Estimates, from a fitted model

Columns: ML-estimated fundamental gap [electron volts]; ML-estimated enthalpy of formation [eV per atom]; ML-estimated coefficient of thermal conductivity [W/(cm K)]; ML-estimated linear coefficient of thermal expansion [10⁻⁶ K⁻¹]; ML-estimated bulk modulus [GPa]
LiCaSb (P6₃/mmc, #194): 1.38 -1.0 0.030 19 37.8
ZrCu₂Sr₂S₅: 1.49 -1.6 0.010 14 61
Cu₀.₃₂Bi₁.₉Sb₀.₁Se₃: 0.67 -0.32 0.0064 15 41.3
Pb₀.₉₆Sn₀.₂Se₀.₈Te₀.₀₄ (Fm3̄m, #225): 0.22 -0.40 0.0074 20 47.1
Ba2TiO3F2 (P4/nmm): 3.50 -3.6 0.021 14 74
Pb₂CdO₄: 1.86 -1.1 0.020 11 97
Tl0.7Sn0.3Se: 1.08 -0.41 0.0038 16 20.5
Sb₂S₁.₄₉Se₁.₅₁: 1.37 -0.27 0.010 19 29.0
CdBi₂Se₄: 0.63 -0.41 0.0078 14 45.5
InHg4As3Br3: 1.69 -0.38 0.0050 23 26.9
Ga₂Cl₂O: 3.98 -1.6 0.029 18 20.8
ordered Ba₀.₄Sr₀.₆H₂ (C2/m, #12): 3.59 -0.62 0.028 17 34.6
Sb3TcO8 (P213): 2.31 -1.5 0.019 15 27.9
EuHO: 1.72 -2.1 0.033 16 56
Nb₄ScSe₈: 0.15 -1.2 0.018 11 89
anti-bixbyite triberyllium diphosphide: 1.51 -0.48 0.21 8 102
Al3GeAg3Se8: 2.17 -0.65 0.0050 9 42.1
BiOCl₀.₈₉₃I₀.₁₀₇: 2.71 -1.3 0.010 20 51
ErVSiSe2O10: 2.82 -2.2 0.019 10 64
Dy₀.₃Lu₀.₇H₃O₃: 5.53 -2.1 0.023 15 73
Mo₀.₉₂Nb₀.₀₈F₆: 3.65 -2.5 0.015 30 10.2
DyAg₃Te₃: 0.58 -0.63 0.0042 16 44.4
Hf0.7ZnSi0.3O3: 5.11 -2.9 0.023 6.6 164
Sc₂LiI₇: 2.95 -1.4 0.0065 30 13.6
Cs2RbSbBr6: 2.51 -1.5 0.0030 35 12.8
PrRb₃Se₃: 2.65 -1.7 0.008 24 21.5
AgIn2Te3Cl: 1.38 -0.49 0.0051 15 24.4
Cs4Si3Au6O17: 2.70 -1.5 0.026 18 41.6
Cd₀.₂Ga₀.₈Sb₀.₁Te₀.₉: 1.33 -0.45 0.013 11 34.4
NaP2Au3O10: 2.57 -1.4 0.032 16 40.3
Cu0.75Au2.25GeS4: 1.24 -0.20 0.010 10 54
Yb0.02Eu0.98Br3: 2.41 -2.0 0.010 23 24.0